Estimates, from a fitted model

# ML-estimated average atomic volume [Å³]; ML-estimated microhardness [GPa]; ML-estimated Debye temperature θ_D [kelvins]; ML-estimated room-temperature thermal conductivity [W/m·K]; ML-estimated temperature of fusion [K]
Cs$_{6}$F$_{5}$N$_{5}$O$_{2}$SSr: 23.0, 1.37, 161, 0.56, 750
As$_{3}$C$_{3}$Cl$_{3}$H$_{6}$N$_{4}$Pd: 15.45, 1.54, 200, 1.89, 440
F$_{14}$SSb$_{2}$: 15.14, 1.28, 175, 0.85, 310
N$_{7}$P$_{4}$Rb: 11.89, 14.1, 656, 9.9, 1400
Be$_{3}$Cs$_{2}$F$_{12}$Mg$_{2}$: 14.46, 2.70, 347, 1.87, 980
CdCe$_{4}$Si: 29.2, 2.09, 180, 1.05, 1200
GeHgSe$_{4}$Zn (Ama2): 25.0, 2.02, 201, 0.94, 1100
BaAu5S7F3: 21.5, 1.65, 151, 0.83, 790
F$_{2}$KO$_{2}$V: 14.86, 2.32, 309, 1.53, 760
Zn$_{0.95}$Pd$_{0.05}$: 14.89, 2.82, 327, 65, 790
Br$_{3}$C$_{2}$N$_{4}$O$_{2}$Pb (P-1): 21.1, 1.20, 153, 1.19, 510
BrCF$_{7}$ (P2$_{1}$/c): 14.79, 1.02, 171, 1.06, 220
BrNbNd$_{4}$O$_{8}$: 15.47, 6.0, 363, 1.13, 2200
Br$_{3}$In$_{16}$La$_{9}$: 28.2, 2.33, 207, 8.3, 1400
Li$_{0.6}$Si$_{1.9}$Sn$_{0.1}$As$_{2}$: 21.9, 5.9, 335, 5.5, 1100
MgFe: 16.09, 2.31, 399, 24.6, 1200